Machine-learning estimates, not calculations

* Pnma Ni2Si(001) on P63/mmc Ti3Al(0001): ML-estimated r2SCAN+rVV10 work of separation 4.43 J/m2
* hexagonal PtSb(10-10) on top of GdFeO3-type SrRuO3(010): ML-estimated r2SCAN+rVV10 work of separation 1.07 J/m2
* tetragonal MgH2(100) on top of tetragonal SrMoO4(101): ML-estimated r2SCAN+rVV10 work of separation 0.43 J/m2
* tetragonal Ta4N5(001) on top of cubic TaN(100): ML-estimated r2SCAN+rVV10 work of separation 2.48 J/m2
* V(110)/CaTiO3(100) interface: ML-estimated r2SCAN+rVV10 (remark: this method failed a lab check: a work of adhesion's change between two substrates) work of separation 2.47 J/m2
* trigonal SiTe2(0001) on top of α-NaFeO2-type KBiS2(10-14): ML-estimated r2SCAN+rVV10 (remark: this method failed a lab check: work of separation) work of separation 0.32 J/m2
* Rh(111)/TiAl-terminated Ti3AlC(001) interface: ML-estimated r2SCAN+rVV10 (remark: this method has passed no lab check, and failed one on pairs that react) work of separation 4.83 J/m2
* Fe(110)/HfSi(210) interface: ML-estimated r2SCAN+rVV10 (remark: this method has passed no lab check, and failed one on pairs that react) work of separation 3.88 J/m2
* zircon-type HfSiO4(100) on top of CaFe2O4-type SrY2O4(100): ML-estimated r2SCAN+rVV10 work of separation 1.23 J/m2
* cubic Pd3Sn(100) on top of cubic ScSb(100): ML-estimated r2SCAN+rVV10 work of separation 3.05 J/m2
* hexagonal Co(0001) on top of rhombohedral Y2C(0001): ML-estimated r2SCAN+rVV10 work of separation 3.41 J/m2
* trigonal TiSe2(0001) on top of hexagonal LaSeF(0001): ML-estimated r2SCAN+rVV10 (remark: this method failed a lab check: work of separation) work of separation 0.29 J/m2
* R-3m PtTe(0001) on Pm-3m Ni3Ge(110): ML-estimated r2SCAN+rVV10 work of separation 2.26 J/m2
* Pnma TiSi(001) on Pnnm CuSe2(001): ML-estimated r2SCAN+rVV10 work of separation 2.11 J/m2
* body-centered cubic Ta(100) on top of rhombohedral BaGeF6(01-12): ML-estimated r2SCAN+rVV10 (remark: this method failed a lab check: work of separation) work of separation 1.29 J/m2
* Pm-3m SrMnO3(110) on Fm-3m Mg2Si(110): ML-estimated r2SCAN+rVV10 work of separation 2.03 J/m2